Approximate values: calculated results with some random noise added.

The approximate PBE0 prediction for the (−2/−3) charge transition level above the VBM of a complex of Al on the Si site and Mg on the Si site in beta-Si3N4 (P6_3/m) is 2.56 eV.
The approximate HSE06 prediction for the (+1/0) charge transition level above the VBM of a vacancy of Hf next to a vacancy of O in monoclinic HfO2 (P21/c) (remark: the host may rearrange around v_Hf–v_O(+1); the host may rearrange around v_Hf–v_O(0)) is 1.65 eV.
[approximate r2SCAN] The (+1/0) charge transition level above the VBM for a complex of the C self-interstitial and O at an interstitial site in 4H-SiC is about 1.44 eV.
What does approximate HSE06 give for the (−1/−2) charge transition level above the VBM of a complex of Sc on the Al site and a N vacancy defect in wurtzite AlN? 5.17 eV.
For the (+2/+1) charge transition level above the VBM for W on Hf's site in HfO2 (Pca21), the approximate HSE06 value is about 3.06 eV.
The approximate HSE06 number for the (−1/−2) charge transition level above the VBM of Si on Hf's site next to Y on Hf's site in HfSiO4 (I41/amd) is 5.32 eV.
The approximate r2SCAN value of the (−1/−2) charge transition level above the VBM for a complex of Lu on the Hf site and F at an interstitial site in m-HfO2 (remark: the host may rearrange around Lu_Hf–F_i(-1); Lu_Hf–F_i can rearrange into a lower defect) is about 1.05 eV.
For the (+3/+1) charge transition level above the VBM of a complex of B on the N site and Be on the B site in h-BN (P6_3/mmc) (remark: B_N–Be_B(+3) may not be converged; B_N–Be_B(+1) may not be converged), approximate PBE0 yields about 1.49 eV.
Note on a complex of Mg on the Hf site and Ta on the Hf site in ZrHfO4 (Pc, alloy with ordered site occupancy) (remark: the host may rearrange around Mg_Hf–Ta_Hf(+2); the host may rearrange around Mg_Hf–Ta_Hf(+1)): (+2/+1) charge transition level above the VBM with approximate HSE06 is about 0.3 eV.
This section concerns Sn on Si's site next to interstitial C in diamond cubic Si (Fd-3m), whose (+1/0) charge transition level above the VBM in approximate HSE06 is about 0.4 eV.
